{"compound": "CrRbAs2Se3Te4", "space_group": "C2, monoclinic", "method": "ML-r2SCAN+rVV10 shifted to the HSE06 gap", "Abbe no.": 5.45}
{"compound": "Sn2Al8ThCs4O18", "space_group": "P2/m, monoclinic", "method": "ML-r2SCAN shifted to the HSE06 gap", "Abbe no.": 27.7}